Surrogate-model predictions for possibly hypothetical materials

ML-r2SCAN+rVV10 run on R-3c Zr3O(0001) on P42/nmc HfO2(101), fit 2 (remark: this method failed a lab check) finished: W_sep = 2.43 J/m^2
ML-r2SCAN+rVV10 run on P6_3/m Si3N4(11-20) deposited on P4/nmm InBi(001) (remark: this method failed a lab check) finished: W_sep = 1.19 J/m^2
ML-r2SCAN+rVV10 run on Fm-3m Rb2SnCl6(100) deposited on Pnna SnWO4(010) (remark: this method failed a lab check) finished: W_sep = 0.24 J/m^2
ML-r2SCAN+rVV10 run on Pm-3m VRh3(100) deposited on P3_221 SiO2(10-11), lattice match 2 (remark: this method failed a lab check) finished: W_sep = 2.79 J/m^2
ML-r2SCAN+rVV10 run on Fm-3m KF(100) deposited on Cmce LaOS(110) (remark: this method failed a lab check) finished: W_sep = 0.49 J/m^2
ML-r2SCAN+rVV10 run on P-3m1 ZrS2(0001) deposited on Pbca PdSe2(001) (remark: this method failed a lab check) finished: W_sep = 0.33 J/m^2
ML-r2SCAN+rVV10 run on Pm-3m MgPd(100) on P63/mmc LaSeF(0001) (remark: this method failed a lab check) finished: W_sep = 1.14 J/m^2
ML-r2SCAN+rVV10 run on P4/nmm LaOCl(001) deposited on Fm-3m ScN(100) (remark: this method failed a lab check) finished: W_sep = 0.37 J/m^2
ML-r2SCAN+rVV10 run on P-6m2 GaSe(0001) on Fddd Ag2SO4(001) (remark: this method failed a lab check) finished: W_sep = 0.36 J/m^2
ML-r2SCAN+rVV10 run on P6_3/mmc Co(10-10) deposited on P2_12_12_1 GeF2(011) (remark: this method failed a lab check) finished: W_sep = 1.05 J/m^2
ML-r2SCAN+rVV10 run on P2_1/m HfTe3(001) deposited on P4/mbm V3B2(201) (remark: this method failed a lab check) finished: W_sep = 1.64 J/m^2
ML-r2SCAN+rVV10 run on P-3m1 HfSe2(0001) on R-3m Bi(0001) (remark: this method failed a lab check) finished: W_sep = 0.33 J/m^2
ML-r2SCAN+rVV10 run on Pm-3m ZrIr3(100) on P63/mmc TiSe(10-10) (remark: this method failed a lab check) finished: W_sep = 3.42 J/m^2
ML-r2SCAN+rVV10 run on Pbca ZnAs(010) on P42/nmc Zn3P2(100), fit 2 (remark: this method failed a lab check) finished: W_sep = 1.14 J/m^2
ML-r2SCAN+rVV10 run on P6_3/mmc WSe2(0001) deposited on P2/c ScTaO4(110) (remark: this method failed a lab check) finished: W_sep = 0.37 J/m^2
ML-r2SCAN+rVV10 run on Fm-3m LuS(100) deposited on I4/mmm Ca4As2O(001) (remark: this method failed a lab check) finished: W_sep = 0.75 J/m^2
ML-r2SCAN+rVV10 run on Fm-3m Co2FeAl(100) deposited on C2/m Ni3Sn4(001) (remark: this method failed a lab check) finished: W_sep = 3.63 J/m^2
ML-r2SCAN+rVV10 run on Im-3 IrAs3(110) deposited on P2_1/c Ba3As14(001) (remark: this method failed a lab check) finished: W_sep = 1.16 J/m^2
ML-r2SCAN+rVV10 run on R-3 CaSnF6(01-12) deposited on 4H SiC(11-20) (remark: this method failed a lab check) finished: W_sep = 1.82 J/m^2
ML-r2SCAN+rVV10 run on Cmcm TiSi2(010) deposited on Pnma Ca3SiO(001) (remark: this method failed a lab check) finished: W_sep = 1.53 J/m^2
ML-r2SCAN+rVV10 run on Pm-3n V3Sn(100) deposited on Pnma LaYO3(001), lattice match 2 (remark: this method failed a lab check) finished: W_sep = 2.19 J/m^2
ML-r2SCAN+rVV10 run on P6/mmm ScB2(10-11) deposited on P6_3/mmc Li3P(0001) (remark: this method failed a lab check) finished: W_sep = 1.13 J/m^2
ML-r2SCAN+rVV10 run on Fm-3m SrS(100) deposited on P4/nmm Ta2Se(001) (remark: this method failed a lab check) finished: W_sep = 0.43 J/m^2
ML-r2SCAN+rVV10 run on Fm-3m PtIn2(111) on I4/mmm NbGa3(001) (remark: this method failed a lab check) finished: W_sep = 1.96 J/m^2